These calculated values have been blurred a little, so none is exact

Compound  Space group  Case  Theory  Remark  Result
h-BN  No. 194  vacancy–C complex (VN–CB)  approximate hybrid DFT (HSE06)  C_B–v_N can rearrange into a lower defect  transition level (0/-2) above Ev 4.02 eV
4H-SiC  No. 186  Mg–Mg complex (MgSi–MgSi)  approximate hybrid DFT (HSE06)  Mg_Si–Mg_Si can rearrange into a lower defect  triple acceptor level (-2/-3) above Ev 1.57 eV
beta-Ga2O3  -  Ti–Cl complex (TiGa–ClO)  approximate hybrid DFT (HSE06)  -  double donor level (+2/+1) above Ev 3.27 eV
cadmium telluride CdTe  -  Ga–Ga complex (GaCd–GaCd)  approximate hybrid DFT (HSE06)  -  transition level (+2/0) above Ev 1.06 eV
sapphire (Al2O3)  -  Ti–Ca complex (TiAl–CaAl)  approximate hybrid DFT (HSE06)  -  acceptor level (0/-1) above Ev 4.75 eV
bixbyite In2O3  -  N–Ga complex (NO–GaIn)  approximate hybrid DFT (HSE06)  -  triple donor level (+3/+2) above Ev 1.24 eV
hafnium zirconium oxide HfZrO4  No. 7  Sc–Sc complex (ScHf–ScHf), an ordered alloy  approximate hybrid DFT (HSE06)  -  transition level (0/-2) above Ev 1.1 eV
2H-MoS2  -  H–vacancy complex (H_i–V_S)  approximate hybrid DFT (HSE06)  -  acceptor level (0/-1) above Ev 0.08 eV
beta-Si3N4  -  P–P complex (PSi–PSi)  approximate hybrid DFT (HSE06)  some electrons of P_Si–P_Si(-4) may be the host's own; P_Si–P_Si(-4) may not be converged  transition level (-2/-4) above Ev 5.14 eV
α-quartz GeO2  -  Y–Hf complex (YGe–HfGe)  approximate hybrid DFT (HSE06)  Hf_Ge–Y_Ge(0) is lower with its parts further apart; Hf_Ge–Y_Ge(-1) is lower with its parts further apart  acceptor level (0/-1) above Ev 2.48 eV
Si  -  Zn at a substitutional site (ZnSi)  approximate hybrid DFT (HSE06)  -  double acceptor level (-1/-2) above Ev 0.84 eV
indium phosphide InP  -  Si–N complex (SiIn–NP)  approximate hybrid DFT (HSE06)  at or just beyond a band edge in HSE06  donor level (+1/0) above Ev 1.66 eV
wurtzite BeO  P63mc  F on O's site next to F on O's site  approximate hybrid DFT (HSE06)  -  transition level (+2/0) above Ev 6.66 eV
ferroelectric orthorhombic HfO2  -  Zr–Al complex (ZrHf–AlHf)  approximate hybrid DFT (HSE06)  the host may rearrange around Al_Hf–Zr_Hf(+2)  double donor level (+2/+1) above Ev 0.75 eV
monoclinic ZrO2  P21/c  Ti on Zr's site next to interstitial F  approximate hybrid DFT (HSE06)  Ti_Zr–F_i can rearrange into a lower defect  double acceptor level (-1/-2) above Ev 4.19 eV
C  Fd-3m  Al on C's site next to As on C's site  approximate hybrid DFT (HSE06)  -  donor level (+1/0) above Ev 0.81 eV
alpha-quartz SiO2  P3221  C on O's site next to S on O's site  approximate hybrid DFT (HSE06)  C_O–S_O(+3) may not be converged; the host may rearrange around C_O–S_O(+2)  triple donor level (+3/+2) above Ev 0.27 eV
zinc-blende AlAs  F-43m  As vacancy  approximate hybrid DFT (HSE06)  -  transition level (+1/-1) above Ev 1.9 eV
cubic ZnS  -  H interstitial defect (H_i)  approximate hybrid DFT (HSE06)  -  transition level (+1/-1) above Ev 2.06 eV
C-type Y2O3  -  H–Hf complex (H_i–Hf_Y)  approximate hybrid DFT (HSE06)  at or just beyond a band edge in HSE06  double acceptor level (-1/-2) above Ev 5.48 eV
MgO  Fm-3m  Na on Mg's site next to a vacancy of Mg  approximate hybrid DFT (HSE06)  -  double acceptor level (-1/-2) above Ev 1.64 eV
HfSiO4  I41/amd  N on O's site next to N on O's site  approximate hybrid DFT (HSE06)  -  double donor level (+2/+1) above Ev 2.43 eV
gallium nitride GaN  -  As–Al complex (AsN–AlGa)  approximate hybrid DFT (HSE06)  -  double donor level (+2/+1) above Ev -0.25 eV
indium gallium zinc oxide InGaZnO4  No. 10  H–F complex (H_i–F_i), an ordered alloy  approximate hybrid DFT (HSE06)  -  donor level (+1/0) above Ev 0.4 eV
zinc oxide ZnO  -  N–Al complex (NO–AlZn)  approximate hybrid DFT (HSE06)  -  donor level (+1/0) above Ev 0.38 eV
antiferrodistortive SrTiO3  -  Fe at the Ti position (FeTi)  approximate hybrid DFT (HSE06)  sensitive to the host's soft mode; the perfect host can distort, which the reference lacks  transition level (+1/-1) above Ev 0.6 eV
aluminum nitride AlN  -  Mg–Ga complex (MgAl–GaAl)  approximate hybrid DFT (HSE06)  -  acceptor level (0/-1) above Ev 0.5 eV